Task: estimate the ML-HSE06 on a learned potential's paths result for O migration by the vacancy mechanism in LaIn3O6 (space group Ia-3) (charge: -2, path: the easiest).
Answer: migration barrier 0.69 eV

Task: estimate the ML-r²SCAN on a learned potential's paths result for Cr migration by the vacancy mechanism in HfCrAl (space group Imma) (path: the easiest).
Answer: migration barrier 1.23 eV

Q: What does ML-r²SCAN on a learned potential's paths give for O vacancy (V_O) diffusion in triclinic C12H14O5S (space group P-1) (ion charge: -2, path: the easiest)?
A: The migration barrier is 0.96 eV.

Task: estimate the ML-r²SCAN on a learned potential's paths result for Ga interstitial migration in hexagonal Ga3CuTi5 (space group P6_3/mcm) (path: the easiest).
Answer: migration barrier 0.45 eV

Q: What does ML-r²SCAN+rVV10 on a learned potential's paths give for F vacancy (V_F) diffusion in orthorhombic SnF2 (space group Pnma) (ion charge: -1, path: the easiest)?
A: The migration barrier is 0.08 eV.

Task: estimate the ML-HSE06 on a learned potential's paths result for Pb migration by the vacancy mechanism in Hf4Zr3TiPb8O24 (space group I4mm) (charge: 2, path: the easiest).
Answer: migration barrier 3.01 eV

Q: What does ML-HSE06 on a learned potential's paths give for Cu vacancy (V_Cu) diffusion in orthorhombic CuCe2CsS4 (space group Cmcm) (ion charge: 1, path: the easiest)?
A: The migration barrier is 1.22 eV.

Q: What does ML-HSE06 on a learned potential's paths give for O vacancy (V_O) diffusion in cubic ZrCa6O8 (space group Fm-3m) (ion charge: -2, path: the easiest)?
A: The migration barrier is 1.97 eV.

Q: What does ML-r²SCAN+rVV10 on a learned potential's paths give for Zn interstitial migration in tetragonal SnAl2ZnAs4 (space group I-42m) (ion charge: 2, path: the easiest)?
A: The migration barrier is 0.65 eV.

Q: What does ML-r²SCAN on a learned potential's paths give for N vacancy (V_N) diffusion in cubic ScN (space group Fm-3m) (ion charge: -3, path: the easiest)?
A: The migration barrier is 3.49 eV.

Q: What does ML-HSE06 on a learned potential's paths give for Br vacancy (V_Br) diffusion in monoclinic C13H23BrO (space group P2_1) (ion charge: 2, path: the easiest)?
A: The migration barrier is 0.99 eV.

Task: estimate the ML-r²SCAN on a learned potential's paths result for Ni migration by the vacancy mechanism in Ni (space group Fddd) (path: the easiest).
Answer: migration barrier 1.01 eV